Please note that all values here are machine-learned estimates of the indicated method's results, not actual calculations or measurements. Some random noise has been added.

The entry for the Ta-on-Mo substitution in the first coordination shell of interstitial C in MoS2 (P63/mmc) (remark: all defects neutral) records the ML-HSE06 defect-pair binding energy as 0.9 eV.
Checked the ML-HSE06 binding energy (neutral pair relative to its separate neutral parts, positive if bound) for an added O atom on top of the layer adjacent to B occupying one Mo site in monolayer MoSe2 and got 1.9 eV.
Entry for Te occupying one Si site where Pt3Ga meets Si(001) (remark: an idealized interface): ML-r2SCAN segregation energy per dopant atom = -1.78 eV.
For reference, the ML-r2SCAN+rVV10 work of adhesion (energy per area to part the interface into relaxed surfaces, leaving the impurity where the energy is lower) for Au(001) on rutile-type SnO2(100) with 9.9e14 atoms/cm² of S trapped beneath the film (remark: this method failed a lab check: a work of adhesion's change between two substrates) is 0.3 J/m².
System: the 1NN complex of an extra Co atom on the monolayer with a single P atom replacing Se in monolayer MoSe2; functional: ML-HSE06; neutral-pair binding energy (positive when the pair is more stable than its separate neutral parts): about 2.3 eV.
With ML-r2SCAN, the separation energy per unit area (after relaxation, impurity kept on the side that minimizes the energy) for a film of Ti(0001) on VSi-ended V3Si(001) (A15 structure) with 7.3 S atoms per square nanometre at the interface (remark: not checked against measurements) is 1.9 J/m².
The predicted association energy (energy released on pairing, with all species neutral) for the nearest-neighbour pair of interstitial H and the Mo_i defect in germanium, using ML-HSE06, is 1.6 eV.
Next is Pt(111) in contact with Ti-ended Ti2AlC(0001) (211 MAX structure) across an interface containing B at 8.9 atoms per nm² (remark: this method has passed no lab check, and failed one on pairs that react), where ML-r2SCAN+rVV10 puts the interfacial work of separation (both surfaces relaxed, impurity retained by the one that binds it more strongly) at 5.64 J/m².
According to ML-HSE06, the pair binding strength (energy by which the neutral pair lies below its separate neutral constituents) for substitutional Re on the Ge site with interstitial Cu as its nearest neighbour in Ge (Fd-3m) equals about 1.8 eV.
In the ML-r2SCAN+rVV10 description of a film of Al(111) on wurtzite-type AlN(10-10) with 1.3e15 atoms/cm² of S at the interface (remark: this method failed its lab check), the relaxed interfacial work of separation is about 1.3 J/m2.
The ML-HSE06 prediction for the pairing energy (isolated neutral defects minus neutral pair, positive if bound) of the Ni_Ge substitutional defect adjacent to Bi at a site normally held by Ge in germanium is 1.5 eV.
Going by ML-r2SCAN, the segregation energy (energy change on moving the dopant from inside the semiconductor to its most stable interface site) for Te occupying one Si site in the interfacial region of CaGe/Si(001) (remark: an idealized interface) should be -2.7 eV.
The entry for a vacancy decorated with one Mg and three Bi on adjacent substitutional sites in silicon records the ML-HSE06 total binding energy (energy released on assembling the neutral cluster from isolated neutral defects) as 7.0 eV.
Entry for P occupying one Ge site in the interfacial region of HfC (rock salt)/Ge(111) (remark: an idealized interface): ML-r2SCAN interface segregation energy (lowest-energy interface site minus semiconductor bulk site) = about -2.3 eV.
Our ML-HSE06 estimate of the pair dissociation energy (energy needed to split the neutral pair into isolated neutral defects) for substitutional Pd on the Zr site and a single Pt interstitial in adjacent positions in the monoclinic ZrO2 lattice is 4.82 eV.
If you need the work of separation for the Pt3Sn(111)/TiC(001) (rock salt structure) interface with 0.65 ML of H (remark: not checked against measurements), ML-r2SCAN gives 1.0 J/m².
What does ML-r2SCAN+rVV10 give for the relaxed work of separation (cost per unit area of detaching the film, with the impurity on the more favourable face) of the interface between Bi(0001) and Ti-ended aluminium diboride-type TiB2(0001) containing a sheet density of 9.5e14 B atoms per cm² (remark: this method has passed no lab check, and failed one on pairs that react)? 1.65 J/m2.
